compound & symmetry & case & method & γ_surf [J/m²] \\
\hline
LaY3N4 & P2/c & (110) surface plane & ML-DFT (r2SCAN) & 1.20 \\
KSH & P21/m & (110) surface & ML-r2SCAN+rVV10 & 0.22 \\
Ca2Mg2ThGe3O12 & Ibca & (110) surface & ML-DFT (r2SCAN) & 1.33 \\
ZrCPt6 & P4/mmm & (111) surface & ML-DFT (r2SCAN) & 1.69 \\
CaRh2Al3 & Cmcm & (130) surface plane & ML-DFT (r2SCAN) & 1.38 \\
Mg3Zr4Si2 & Amm2 & (001) surface plane & ML-DFT (r2SCAN) & 0.88 \\
Zr3Sr3O & Fd-3m & (311) surface plane & ML-r2SCAN+rVV10 & 0.81 \\
LaYRh & P21/c & (10-1) surface plane & ML-DFT (r2SCAN) & 0.85 \\
PtSnTe & P213 & (100) surface plane & ML-r2SCAN+rVV10 & 0.98 \\
CsCo4Sn2Ge8 & Pmm2 & (101) surface plane & ML-DFT (r2SCAN) & 0.67 \\
ZrRuIr & F-43m & (110) surface plane & ML-DFT-PBEsol & 2.36 \\
erbium pyrogermanate & P21/c & (001) surface plane & ML-DFT (r2SCAN) & 1.18 \\
Y2Ir2Ga & C2/c & (110) surface & ML-DFT (r2SCAN) & 1.45 \\
SrAs2O6 & C2/c & (001) surface plane & ML-DFT (r2SCAN) & 0.59 \\
La8Ir4Pt & C2/m & (11-2) surface plane & ML-DFT (r2SCAN) & 0.68 \\
BaMg12Zn23O36 & Cm & (010) surface plane & ML-DFT (r2SCAN) & 1.22 \\
KCu3In5Ga & P-3m1 & (0001) surface plane & ML-r2SCAN+rVV10 & 0.36 \\
Nb7Fe6 & P-31m & (10-12) surface plane & ML-DFT (r2SCAN) & 2.66 \\
Pt2Ga3 & P-3m1 & (0001) surface & ML-DFT (r2SCAN) & 1.01 \\
RhGe & Cmcm & (010) surface & ML-DFT-PBEsol & 1.51 \\
BaRaTiV3RuO10 & R3m & (10-14) surface plane & ML-DFT (r2SCAN) & 1.15 \\
BaY7Ag2PbSi6Te3 & R3m & (10-11) surface plane & ML-DFT (r2SCAN) & 0.84 \\
ordered SiAg2Se0.75S2.25 & P21/c & (10-1) surface plane & ML-DFT (r2SCAN) & 0.24 \\
La3BiNTe & P21/m & (10-1) surface plane & ML-r2SCAN+rVV10 & 0.65 \\
Ag2MgSnTe2Se2 & C2 & (001) surface plane & ML-r2SCAN+rVV10 & 0.44 \\
Mo2Si & I4/m & (211) surface plane & ML-DFT (r2SCAN) & 2.60 \\
Sr2WO4S & C2/c & (10-1) surface & ML-DFT (r2SCAN) & 0.47 \\
Fe2Ni3Pt3 & Im-3m & (310) surface plane & ML-DFT-PBEsol & 2.43 \\
Y2Co5SnGe2 & P4/mbm & (110) surface plane & ML-DFT (r2SCAN) & 1.55 \\
Sr5La3P6Rh7 & P3221 & (10-11) surface plane & ML-DFT (r2SCAN) & 1.03 \\
Co2Ni4Pt3 & C2/m & (100) surface plane & ML-DFT (r2SCAN) & 2.13 \\
CuAuTe & C2/m & (110) surface plane & ML-DFT (r2SCAN) & 0.21 \\